# Predictions of a model fitted to DFT for possibly hypothetical materials (not calculations)

V3Ti on amorphous Al2O3 | ML-r²SCAN (remark: a learned potential made the glass; this method failed a lab check) | effective work function 3.76 eV
rhombohedral Y4CuTe3 (space group R-3m) | ML-r2SCAN+rVV10 | modulus of elasticity in shear 29.1 GPa
Si16H15FN2O4 (space group R3) | ML-HSE06 | predicted Eg 3.86 eV
amorphous Ge44Se32S24 | ML-r2SCAN+D3 (remark: a learned potential made the glass) | energy of formation -0.18 eV atom⁻¹
TaN (110)–1L-BiOBr interface | ML-r2SCAN+rVV10 with HSE06 band edges (remark: this method failed a lab check) | n-type SBH -0.52 eV
Zn4Se3S (space group I-42m), (321) surface, from the bulk band edges | ML-r²SCAN | valence band maximum below the vacuum level 6.03 eV
trigonal KNaHfBr6 (space group P-31c) | ML-r²SCAN | predicted Eg 3.98 eV
hexagonal Tl (0001)/cubic PbS (110) interface | ML-r2SCAN+rVV10 with HSE06 band edges (remark: this method failed a lab check) | n-type SBH -0.29 eV